Surrogate-model predictions

Formula	Functional	Remark	Work of separation [J m-2]
NdB₆ (111)/Ti₂O (101̄0) interface	surrogate r²SCAN+rVV10	-	4
YP (100)/rhombohedral Al₂O₃ (0001) interface	surrogate r²SCAN+rVV10	this method failed a lab check: work of separation	1.4
Pnma Ir2Si(001) on I4/mmm Ba4Sb2O(101)	surrogate r²SCAN+rVV10	this method failed a lab check: work of separation	1.6
Cd (101̄0)/Nb₃B₂ (111) interface	surrogate r²SCAN+rVV10	-	2.6
V₃Si (111)/CoSi₂ (111) interface	surrogate r²SCAN+rVV10	-	5
Fd-3m MgSc2S4(110) on Fm-3m NaBr(110)	surrogate r²SCAN+rVV10	-	0.5
P63/mmc Os(10-11) on Pnma Sr2Sn(100)	surrogate r²SCAN+rVV10	this method failed a lab check: work of separation	2.1
Ir (100)/Be₂C (111) interface	surrogate r²SCAN+rVV10	this method failed a lab check: work of separation	3.2